Source of all values: a machine-learned model estimating the named method's output, not calculations or measurements. Some random noise has been added.

When the H-Cd pair (H_S–Cd_W) in tungstenite (WS2) (#194) is treated with ML-DFT-HSE06, the pair binding energy (neutral pair from neutral constituents, positive = bound) is 1.51 eV.
With exchange and correlation described by ML-DFT-HSE06, the E_bind (neutral defects, energy released on pairing) for Ba on Si's site next to interstitial Zr in diamond cubic Si (Fd-3m) is about 2.70 eV.
For Cr(110) on MgO(110) with 10.7 atoms/nm² of chlorine between them (remark: this method failed a lab check: a work of adhesion's change between two substrates), the interfacial work of separation expected from ML-r2SCAN+rVV10 is 0.8 J/m².
In ML-DFT-HSE06, the pair binding energy for neutral defects (energy released on pairing) associated with Te on O's site next to interstitial Cu in Si2N2O (Cmc21) is about 0.00 eV.
Applied to a single carbon atom replacing Si placed at the Sr (fcc)-on-Si(110) interface (remark: an idealized interface), ML-DFT-r2SCAN gives the interfacial segregation energy (energy at the preferred interface site, taking the semiconductor interior as zero) as -0.91 eV.
Next is the tungsten interstitial attached to a single InV defect in Ge (germanium), where ML-DFT-HSE06 puts the trap binding energy (last interstitial only, all species neutral, positive if trapped) at 2.4 eV.
Applied to the Sb(0001)/LaGaO3(120) boundary decorated with 2/3 ML of titanium (remark: this method failed a lab check: a work of adhesion's change between two substrates), ML-r2SCAN+rVV10 gives the impurity-modified work of separation as 1.0 J/m².
The ML-DFT-r2SCAN work of adhesion (energy per area to part the interface into relaxed surfaces, leaving the impurity where the energy is lower) for the interface between Ta(110) and YOF(0001) containing sulfur impurities at 8.1e14 cm⁻² (remark: not checked against measurements) is 0.3 J/m².
Q: What is the ML-DFT-HSE06 binding energy E$_{b}$ for neutral pair from neutral constituents (positive if bound) for Zn on Ce's site next to interstitial Pt in ceria (CeO2) (Fm-3m)? A: 5.7 eV.
Result for aluminum substituting for Ge located at the Ge(110)/LaCu2 (relaxed from COD 1524225) boundary (remark: an idealized interface), ML-DFT-r2SCAN level, minimum segregation energy (interface minus semiconductor interior, at the most favourable site): about -0.58 eV.
Our ML-DFT-HSE06 estimate of the binding energy (positive if they attract) (between neutral defects) for Cu on Sc's site next to La on Sc's site in cubic Sc2O3 (Ia-3) is about 0.6 eV.
ML-DFT-HSE06 | the complex formed by a Ba dopant on a Si site and an interstitial vanadium atom in zinc-blende SiGe (alloy in an ordered configuration) | binding energy (positive if they attract) (between neutral defects) | 2.1 eV
Note that the ML-DFT-r2SCAN segregation energy for one aluminum atom in place of a host Si atom at the interface of NiGa on SiGe(110) (remark: an idealized interface) is -1.39 eV.
Within ML-DFT-r2SCAN, the segregation energy (dopant energy at the best interface site minus that inside the semiconductor) for VRh on Si(100) with an interstitial palladium atom at the interface (remark: an idealized interface) comes to -1.6 eV.
